# Neural-network predictions for real and hypothetical materials (not first-principles results)

film of CoAl(110) on AlPO4(10−12) (berlinite structure)
functional: ML-r2SCAN+rVV10 with HSE06 band edges
Schottky barrier to the conduction band: 2.9 eV